Estimates for ideal, clean interfaces

compound  functional  remark  work of interfacial separation [J/m²]
Ti2AlC (0001) on BaMg2Sb2 (0001)  surrogate r2SCAN+rVV10  this method failed a lab check: work of separation  2.3